Estimates, from a fitted model

Each compound, then its ML-estimated band gap [electron-volts]
IrSrLa<sub>2</sub>O<sub>6</sub> is 0.71
Sn<sub>3</sub>AsS<sub>4</sub>Br is 1.72
Zn<sub>0.9</sub>Sr<sub>0.1</sub>Cr<sub>2</sub>S<sub>4</sub> is 1.67
CuInS<sub>1.09</sub>Se<sub>0.91</sub> is 1.22
AlAuSe<sub>1.6</sub>S<sub>0.4</sub> is 2.37
TiCa<sub>2</sub>O<sub>3</sub>F<sub>2</sub> is 3.50
CdO<sub>12</sub>SnW<sub>3</sub> is 3.76
Bi<sub>2</sub>Te<sub>2.92</sub>O<sub>0.08</sub> is 0.20
Mo<sub>3</sub>CrZn<sub>3</sub>AsO<sub>14</sub> is 2.60
AgBr<sub>6</sub>GdRb<sub>2</sub> is 3.52
WNaS<sub>2</sub> is 1.36
Pr<sub>0.8</sub>Bi<sub>1.2</sub>SO<sub>2</sub> is 1.57
SiO<sub>1.9</sub>Te<sub>0.1</sub> is 5.96
Nb<sub>2</sub>YCs<sub>3</sub>S<sub>8</sub> is 2.30
Ag<sub>3</sub>TiLiGeS<sub>6</sub> is 1.84
Ba<sub>0.92</sub>Sr<sub>0.08</sub>SiN<sub>2</sub> is 4.00